1. Pt$_{3}$Rb$_{2}$O$_{4}$ (space group Fddd, No. 70), substitutional Sb impurity at the O site: ML-HSE06 (remark: further charges may be stable) acceptor ionization energy (0/−) 1.20 eV
2. ordered W$_{0.5}$Mo$_{0.5}$S$_{2}$ (space group P-6m2, No. 187), substitutional Co impurity at the W site: ML-r2SCAN+rVV10 with HSE06 band edges (remark: further charges may be stable) acceptor ionization energy (0/−) 0.69 eV
3. magnesium molybdate (space group C2/m, No. 12), substitutional N impurity at the O site: ML-HSE06 (remark: further charges may be stable) acceptor ionization energy (0/−) 1.93 eV
4. hexagonal europium indium phosphide EuIn<sub>2</sub>P<sub>2</sub> (space group No. 194), phosphorus vacancy (V<sub>P</sub>): ML-DD-RSH-CAM (remark: further charges may be stable) acceptor ionization energy (0/−) 0.43 eV
5. manganese(IV) oxide (space group P4$_{1}$2$_{1}$2, No. 92), substitutional Sn impurity at the Mn site: ML-DD-RSH-CAM (remark: further charges may be stable) acceptor ionization energy (0/−) 3.11 eV
6. Cd$_{2}$SrSb$_{2}$ (space group Pnma, No. 62), substitutional W impurity at the Sb site: ML-HSE06 (remark: further charges may be stable) acceptor ionization energy (0/−) 0.14 eV
7. ErKO$_{2}$ (space group R-3m, No. 166), substitutional Cr impurity at the Er site: ML-r2SCAN with HSE06 band edges (remark: further charges may be stable; 4f levels left out) acceptor ionization energy (0/−) 4.55 eV
8. ZnLaAsO (space group P4/nmm, No. 129), substitutional Li impurity at the Zn site: ML-HSE06 (remark: further charges may be stable) acceptor ionization energy (0/−) 0.01 eV
9. Zn$_{4}$P$_{2}$O$_{9}$ (space group P2$_{1}$, No. 4), substitutional As impurity at the P site: ML-HSE06 (remark: further charges may be stable) acceptor ionization energy (0/−) 4.70 eV
10. magnesium selenide (space group P6$_{3}$mc, No. 186), substitutional N impurity at the Se site: ML-DD-RSH-CAM (remark: further charges may be stable) acceptor ionization energy (0/−) 1.33 eV
11. MgSrSi (space group Pnma, No. 62), missing Sr atom: ML-HSE06 (remark: further charges may be stable) acceptor ionization energy (0/−) 0.00 eV
12. BiPSe$_{3}$S (space group P-1, No. 2), substitutional N impurity at the Se site: ML-HSE06 (remark: further charges may be stable) acceptor ionization energy (0/−) 0.34 eV
13. silicon(IV) sulfide (space group P2$_{1}$/c, No. 14), substitutional N impurity at the S site: ML-HSE06 (remark: further charges may be stable) acceptor ionization energy (0/−) 1.23 eV
14. Hg$_{3}$K$_{2}$Ge$_{2}$S$_{8}$ (space group P-1, No. 2), missing Ge atom: ML-HSE06 (remark: further charges may be stable) acceptor ionization energy (0/−) 1.91 eV
15. GaCuSrP$_{2}$ (space group P2$_{1}$/c, No. 14), missing P atom: ML-DD-RSH-CAM (remark: further charges may be stable) acceptor ionization energy (0/−) 0.66 eV
16. MgCa$_{2}$As$_{2}$ (space group Cmc2$_{1}$, No. 36), substitutional Li impurity at the Mg site: ML-r2SCAN+rVV10 with HSE06 band edges (remark: further charges may be stable) acceptor ionization energy (0/−) 0.05 eV